Machine-learning estimates, not calculations

When cubic MgAg (110) on a hexagonal Ti (10-11) substrate is calculated with ML-r2SCAN+rVV10, the work of separation is 2.7 J/m².
We ran ML-r2SCAN+rVV10 on hexagonal Ru (0001) on a monoclinic YTaO<sub>4</sub> (001) substrate (remark: this method failed a lab check: work of separation) and found that its work of separation is 1.42 J/m².